Rough figures, taken from calculations and perturbed at random

α-Al2O3, N on O's site next to Zr on Al's site | approximate HSE06 | defect-pair binding energy for N_O(-1) + Zr_Al(0) → N_O–Zr_Al(-1) 0.18 eV
monoclinic HfO2, Ba_Hf-Sr_Hf complex | approximate HSE06 | Fermi-level-dependent binding energy at the conduction band's bottom -0.44 eV